Estimated by a model fitted to DFT

## bulk hexagonal BN, Al in place of one B atom paired with F at a N site
surrogate HSE06 results
remark: shallow levels aren't counted
location of ε(+2/+1) above the valence band edge: 1.95 eV

## crystalline InGaZnO4, with Ga and Zn ordered in rows, Ta_Ga substitutional defect in the first coordination shell of a vacancy left by a missing Zn atom
ML-predicted HSE06 results
remark: shallow levels aren't counted
transition level above valence band (+2/+1): 0.45 eV

## cubic CaF2, Ca_i-Ni_i complex
ML-HSE06 results
remark: shallow levels aren't counted
ε(+2/+1) above the valence band maximum: 7.7 eV

## wurtzite GaN (P63mc), W in place of one Ga atom beside Hf replacing a Ga atom
ML-estimated HSE06 results
remark: shallow levels aren't counted
location of ε(+4/+3) above the valence band edge: 0.71 eV